ML estimates (not first-principles results).

Crystal, Symmetry, Method, Remark, Maximum zone-center phonon frequency (no LO-TO splitting) [cm⁻¹]
Ti7VN8, I213, ML-r²SCAN, without LO-TO splitting, 623
Al₂CdGa₂As₄Se, P2₁, ML-r²SCAN+rVV10, without LO-TO splitting, 375
TaInO₄, I4₁/amd, ML-r²SCAN, without LO-TO splitting, 868
AlSI₇, Pc, ML-HSEsol, without LO-TO splitting, 399
YZr₆MnO₈, Pnma, ML-r²SCANh, without LO-TO splitting, 595
GeSb₂O₄, P4₂/mbc, ML-r²SCAN+U, without LO-TO splitting, 688
ordered SnGa₀.₅Al₀.₅S₂, I-4, ML-r²SCAN, without LO-TO splitting, 421
Ca7Sn3As2Se7, P-1, ML-r²SCAN, without LO-TO splitting, 234
La₂TeO₆, C2/m, ML-r²SCANh, without LO-TO splitting, 737
Zn15CoW8O32, P1, ML-r²SCAN+U, without LO-TO splitting, 872
Na₂WH₂F₈, P2₁/c, ML-r²SCAN+U, without LO-TO splitting, 2925
ScTl21As10Se27, R3m, ML-r²SCAN+rVV10, without LO-TO splitting, 286